SrCaZn2In2(0001) in P-3m1, No. 164 / ML-DFT-r2SCAN / E_vac − EF 2.08 eV
Zr5Ga3 in P63/mcm, (0001) surface / ML-DFT-r2SCAN / E_vac − EF 3.30 eV
Mn2Si(10-10) in P-3m1, No. 164 / ML-DFT-r2SCAN / E_vac − EF 4.31 eV
BaTl2Al(101) in Pnma, No. 62 / ML-DFT-r2SCAN / E_vac − EF 2.69 eV